- PuMoO4 (I41/a), (101) surface: ML-r²SCAN+U ionisation energy 3.90 eV
- In₂MgSiTe₄(110) surface (I-42m, #121): ML-r2SCAN ionisation energy 4.62 eV